Surrogate-model predictions

With estimated r2SCAN+rVV10, we obtain for ZnAl<sub>2</sub>Se<sub>4</sub>(100) [I-4]/Na<sub>3</sub>AgO<sub>2</sub>(001) [Ibam] a work of separation of 0.43 J/m².